Surrogate-model predictions

- zinc-blende InP, Ga on P's site next to Y on In's site: surrogate HSE06 stabilization energy of the pair in Ga_P(+1) + Y_In(0) → Ga_P–Y_In(+1) 0.22 eV
- m-ZrO2, In-on-Zr substitution with Sb occupying one Zr site as its nearest neighbour: ML-HSE06 binding energy for In_Zr(-1) + Sb_Zr(-1) → In_Zr–Sb_Zr(-2) -0.04 eV
- m-HfO2, N occupying one O site directly beside Cu occupying one Hf site: surrogate HSE06 binding energy (positive if they attract) (Fermi level at the conduction band's bottom) -0.69 eV
- beta-Ga2O3, Hf on Ga's site next to interstitial Li: ML-HSE06 binding energy (positive if they attract) (Fermi level at the host's own trapped hole's level) -0.39 eV
- diamond, first-neighbour pair formed by the N_C substitutional defect and Ag occupying one C site: ML-estimated HSE06 binding energy (positive if they attract) (Ag_C(0) + N_C(+1) → Ag_C–N_C(+1)) 2.92 eV
- 2H-MoS2 (P63/mmc), complex of Si in place of one S atom and Ti at a Mo site: ML-predicted HSE06 binding energy (positive if they attract) (Si_S(0) + Ti_Mo(-2) → Si_S–Ti_Mo(-2)) 0.03 eV
- alpha-Al2O3 (R-3c), La_Al substitution next to a Si_O substitution: ML-HSE06 pair binding energy at total charge 0 0.99 eV
- cubic BAs, complex of a vanadium interstitial defect and a substitutional Sn impurity at the B site: surrogate HSE06 association energy (EF at the CBM, positive if bound) 0.38 eV
- bixbyite Sc2O3, C_O-Na_i pair: ML-estimated HSE06 fixed-charge binding energy for C_O(+2) + Na_i(+1) → C_O–Na_i(+3) -0.23 eV
- wurtzite GaN, one Ti atom in place of a host Ga atom directly beside interstitial K: ML-estimated HSE06 binding energy, neutral complex from neutral partners 0.21 eV
- 4H-SiC, complex of lithium on the carbon site and a Ti_Si substitution: ML-predicted HSE06 binding energy (positive if they attract) (Li_C(0) + Ti_Si(0) → Li_C–Ti_Si(0)) 1.2 eV
- rhombohedral LaAlO3 (R-3c), Cu_La-C_i complex: surrogate HSE06 pair binding energy (Cu_La(-2) + C_i(-2) → Cu_La–C_i(-4)) 0.54 eV
- diamond-cubic Ge (Fd-3m), Ag in place of one Ge atom next to substitutional Te on the Ge sublattice: ML-HSE06 binding energy (attraction positive) for Ag_Ge(-2) + Te_Ge(+2) → Ag_Ge–Te_Ge(0) 1.6 eV
- MgO (Fm-3m), one Ga atom in place of a host Mg atom and Cd occupying one Mg site side by side: estimated HSE06 binding energy (positive if they attract) (between neutral defects) 0.15 eV
- diamond cubic Si (Fd-3m), extra, interstitial Cl atom beside Bi on the Si site: surrogate HSE06 pair binding energy for a Fermi level at the conduction band's bottom 0.58 eV
- hafnon (HfSiO4), N_O-Te_O complex: estimated HSE06 binding energy of the neutral pair 0.74 eV
- SiGe, ordered as zinc blende (the real alloy is random), nearest-neighbor pair of substitutional phosphorus on the germanium sublattice and a nitrogen atom occupying a germanium site: ML-predicted HSE06 binding energy (positive if they attract) (Fermi level at the conduction band's bottom) 0.65 eV
- wurtzite AlN, Fe_i-N_i pair: ML-predicted HSE06 binding energy of the -1 complex 1.03 eV
- ZB GaAs, nearest-neighbor pair of Te replacing an As atom and Hf replacing a Ga atom: ML-predicted HSE06 neutral complex dissociation energy -0.08 eV
- fluorite CeO2, Ga_Ce-Ga_Ce complex: surrogate HSE06 binding energy (positive if they attract) (Ga_Ce(-1) + Ga_Ce(-1) → Ga_Ce–Ga_Ce(-2)) 0.25 eV
- bixbyite In2O3 (Ia-3), In on O's site next to Se on O's site: ML-HSE06 binding energy (positive if they attract) (In_O(+3) + Se_O(0) → In_O–Se_O(+3)) 0.85 eV
- rutile TiO2 (P42/mnm), interstitial Ni adjacent to an extra C atom between lattice sites: estimated HSE06 neutral complex dissociation energy 0.63 eV
- zinc-blende GaP (F-43m), nearest-neighbor pair of interstitial Na and a Na atom at an interstitial site: ML-HSE06 complex binding energy for total charge 0 -0.13 eV
- alpha-quartz SiO$_{2}$ (P3$_{2}$21), interstitial vanadium atom paired with an interstitial Cu atom: surrogate HSE06 binding energy (positive if they attract) (Cu_i(+2) + vanadium_i(+2) → Cu_i–vanadium_i(+4)) -2.08 eV
- hexagonal La2O3, one Mo atom in place of a host La atom as a nearest neighbour of an interstitial Fe atom: ML-HSE06 energy gain upon Mo_La(0) + Fe_i(0) → Mo_La–Fe_i(0) 0.91 eV
- rutile SnO2, complex of antimony replacing a tin atom and selenium substituting for oxygen: estimated HSE06 binding energy of the complex formed via Sb_Sn(+1) + Se_O(+2) → Sb_Sn–Se_O(+3) -0.8 eV
- zinc-blende ZnTe, nearest-neighbour pair of Mg occupying one Zn site and Mg substituting for Zn: surrogate HSE06 neutral binding energy 0.06 eV
- BN (F-43m), nearest-neighbor pair of a Sn atom occupying a B site and Si at a B site: ML-HSE06 binding energy for all-neutral constituents 1.62 eV
- crystalline InGaZnO4, with Ga and Zn ordered in rows, substitutional Mn on the Zn sublattice paired with an Y atom occupying a Zn site: surrogate HSE06 stabilization energy of the pair in Mn_Zn(+1) + Y_Zn(+1) → Mn_Zn–Y_Zn(+2) -0.12 eV
- Si2N2O (Cmc21), Li on the Si sublattice next to the In_Si substitutional defect: estimated HSE06 binding energy (Fermi level at mid-gap) -1.11 eV
- wurtzite ZnO (P63mc), Sc at a site normally held by Zn directly beside one Na atom in place of a host Zn atom: ML-predicted HSE06 binding energy (positive if they attract) (Fermi level at the conduction band's bottom) 0.55 eV